Estimated by a model fitted to DFT

Formula & Functional & Remark & Work of separation [J/m²] \\
\hline
P63/mmc PtSn(10-10) on Fm-3m LiI(100) & ML-r2SCAN+rVV10 & this method failed a lab check: work of separation & 0.3 \\
PrNbO$_4$(22$\bar{1}$) covered by KErS$_2$(0001) & ML-r2SCAN+rVV10 & - & 0.3 \\
P-62m CaP(10-10) on Pm-3m SrTiO3(110) & ML-r2SCAN+rVV10 & - & 1.4 \\
Ac(111) covered by MoC(10$\bar{1}$0) & ML-r2SCAN+rVV10 & - & 3.4 \\
SnO$_2$(110) covered by K$_2$PdCl$_6$(110) & ML-r2SCAN+rVV10 & - & 0.5 \\
P6/mmm ThNi2(10-10) on Fm-3m Cu(111) & ML-r2SCAN+rVV10 & - & 3.2 \\
CaIn$_2$P$_2$(0001) covered by LiRhO$_2$(10$\bar{1}$4) & ML-r2SCAN+rVV10 & - & 1.8 \\
LuMg(100) covered by LiGa(111) & ML-r2SCAN+rVV10 & - & 1.9 \\